Surrogate-model predictions

At the ML-r2SCAN+rVV10 level, P-3m1 PtTe2(0001) on R-3m KLaTe2(0001) (remark: this method failed a lab check: work of separation) shows a work of separation of 0.23 J m-2.
According to ML-r2SCAN+rVV10, Fdd2 PtF4 (010) on a P63mc GaN (10-10) substrate has a work of separation of 1.43 J m-2.
At the ML-r2SCAN+rVV10 level, Fm-3m TiC (100) on a R-3m KNdS2 (10-14) substrate (remark: this method failed a lab check: work of separation) shows a work of separation of 0.72 J m-2.
At the ML-r2SCAN+rVV10 level, R-3m CdCl2 (0001) on a R-3m RbDyS2 (10-14) substrate shows a work of separation of 0.29 J m-2.